Estimated by a model fitted to DFT

Within estimated DFT-HSE06, a nearest-neighbor Zr_Al–Ba_Al pair in corundum (Al2O3) (remark: shallow levels aren't counted) is found to have a (1-/2-) charge transition level above the VBM of 7.62 eV.